Neural-network predictions for known or invented materials:

- amorphous Al55Si28Ca17 oxide: ML-r²SCAN+rVV10 (remark: a learned potential made the glass) mass density ρ_m 2.81 g/cm3
- B0.47Al0.3Ge0.12Si0.11O1.615 glass: ML-r²SCAN+rVV10 (remark: a learned potential made the glass) mass density ρ_m 2.50 g/cm3
- amorphous Al43Hf33Nb14Se10 oxide: ML-r²SCAN+rVV10 (remark: a learned potential made the glass) mass density ρ_m 5.89 g/cm3
- amorphous In63Ge22Si15 oxide: ML-r²SCAN+rVV10 (remark: a learned potential made the glass) mass density ρ_m 5.68 g/cm3
- In0.64Si0.28Sc0.08O1.64 glass: ML-r²SCAN+rVV10 (remark: a learned potential made the glass) mass density ρ_m 5.41 g/cm3
- P28Te72 glass: ML-r²SCAN+rVV10 (remark: a learned potential made the glass) mass density ρ_m 5.13 g/cm3
- amorphous P12S75Te13: ML-r²SCAN+rVV10 (remark: a learned potential made the glass) mass density ρ_m 2.64 g/cm3
- HfCaOxNy glass (Hf:Ca = 94:6, O:N = 74:26): ML-r²SCAN+rVV10 (remark: a learned potential made the glass) mass density ρ_m 9.48 g/cm3
- Si0.61Ta0.39O2.195 glass: ML-r²SCAN+rVV10 (remark: a learned potential made the glass) mass density ρ_m 4.33 g/cm3
- Mg0.84Ge0.08B0.08O1.12 glass: ML-r²SCAN+rVV10 (remark: a learned potential made the glass) mass density ρ_m 3.14 g/cm3
- GePTiOx glass (Ge:P:Ti = 90:6:4): ML-r²SCAN+rVV10 (remark: a learned potential made the glass) mass density ρ_m 3.53 g/cm3
- Al0.52Ga0.48O1.5 glass: ML-r²SCAN+rVV10 (remark: a learned potential made the glass) mass density ρ_m 4.19 g/cm3
- Sr0.91Si0.09O1.09 glass: ML-r²SCAN+rVV10 (remark: a learned potential made the glass) mass density ρ_m 4.36 g/cm3
- MgTiOxNy glass (Mg:Ti = 80:20, O:N = 50:50): ML-r²SCAN+rVV10 (remark: a learned potential made the glass) mass density ρ_m 3.05 g/cm3
- Ge0.42Lu0.3Mg0.28O1.57 glass: ML-r²SCAN+rVV10 (remark: a learned potential made the glass) mass density ρ_m 5.83 g/cm3
- As22Ge44Se34 glass: ML-r²SCAN+rVV10 (remark: a learned potential made the glass) mass density ρ_m 4.83 g/cm3
- non-crystalline Al13B24Mo48Zn15: ML-r2SCAN (remark: a learned potential made the glass) mass density ρ_m 7.80 g/cm3
- B41Co59 glass: ML-r2SCAN (remark: a learned potential made the glass) mass density ρ_m 7.69 g/cm3
- Sn0.35In0.27W0.2Si0.18O2.065 glass: ML-r²SCAN+rVV10 (remark: a learned potential made the glass) mass density ρ_m 5.91 g/cm3
- amorphous Co86Zr7As7 oxide: ML-r²SCAN+rVV10 (remark: a learned potential made the glass) mass density ρ_m 5.51 g/cm3
- B0.62Pb0.33Ba0.05O1.31 glass: ML-r²SCAN+rVV10 (remark: a learned potential made the glass) mass density ρ_m 5.30 g/cm3
- amorphous Si55Ca17La16B12 oxynitride with 28% N: ML-r²SCAN+rVV10 (remark: a learned potential made the glass) mass density ρ_m 3.41 g/cm3
- amorphous Bi94Zr6 oxide: ML-r²SCAN+rVV10 (remark: a learned potential made the glass) mass density ρ_m 8.17 g/cm3
- Al0.36Hf0.32Ta0.32O1.98 glass: ML-r²SCAN+rVV10 (remark: a learned potential made the glass) mass density ρ_m 7.10 g/cm3